Surrogate-model predictions

## HfRu(110)/SiC(110) [F4̄3m]
estimated r2SCAN+rVV10 results
remark: this method failed a lab check: work of separation
work per unit area to separate the interface into two free surfaces: 4.81 J m⁻²

## HfW₂(111)/MgAl₂C₂(101̄1)
estimated r2SCAN+rVV10 results
remark: this method failed a lab check: work of separation
work per unit area to separate the interface into two free surfaces: 2.79 J m⁻²

## SrS₂(112)/InN(101̄0)
estimated r2SCAN+rVV10 results
work per unit area to separate the interface into two free surfaces: 1.66 J m⁻²

## LaMg₃(100)/YB₂(101̄1)
estimated r2SCAN+rVV10 results
work per unit area to separate the interface into two free surfaces: 1.94 J m⁻²

## YIr₂(111)/NbGa₃(001)
estimated r2SCAN+rVV10 results
work per unit area to separate the interface into two free surfaces: 3.45 J m⁻²

## I4/mmm In(001) on Fm-3m ThP(100)
estimated r2SCAN+rVV10 results
work per unit area to separate the interface into two free surfaces: 1.11 J m⁻²

## GeSe(100)/Mg₂Si(110)
estimated r2SCAN+rVV10 results
work per unit area to separate the interface into two free surfaces: 0.86 J m⁻²

## Ta₃Al₂C(100)/RbCl(100)
estimated r2SCAN+rVV10 results
remark: this method failed a lab check: work of separation
work per unit area to separate the interface into two free surfaces: 0.57 J m⁻²

## AgMg(110)/NiGe(210) (MnP structure) stack
estimated r2SCAN+rVV10 results
remark: this method has passed no lab check, and failed one on pairs that react
reversible work per unit area to separate the interface into two free surfaces: 2.09 J m⁻²

## Pnma Sb2Se3(100) on Fm-3m ThO2(110)
estimated r2SCAN+rVV10 results
work per unit area to separate the interface into two free surfaces: 0.4 J m⁻²

## P63/mmc Ti2AlN(0001) on P-6m2 NbN(10-11)
estimated r2SCAN+rVV10 results
work per unit area to separate the interface into two free surfaces: 4.01 J m⁻²

## MgAu(100)/MgBr₂(0001)
estimated r2SCAN+rVV10 results
remark: this method failed a lab check: work of separation
work per unit area to separate the interface into two free surfaces: 0.28 J m⁻²

## FeCo(110)/bcc W(111)
estimated r2SCAN+rVV10 results
work per unit area to separate the interface into two free surfaces: 4.81 J m⁻²

## Pnma NdScO3(001) on P21/c Pb2O3(100)
estimated r2SCAN+rVV10 results
work per unit area to separate the interface into two free surfaces: 1.21 J m⁻²

## R-3m Pt2Te3(0001) on I4/mmm Ca4As2O(101)
estimated r2SCAN+rVV10 results
remark: this method failed a lab check: work of separation
work per unit area to separate the interface into two free surfaces: 0.61 J m⁻²

## PaAs(100)/LaTe(100)
estimated r2SCAN+rVV10 results
work per unit area to separate the interface into two free surfaces: 1.04 J m⁻²